compound  symmetry  case  method  lattice thermal conductivity κ_pure of isotopically pure material [W/m·K]
Cr(AsO4)F  P21  at 300 K  ML-r²SCAN+U  4.9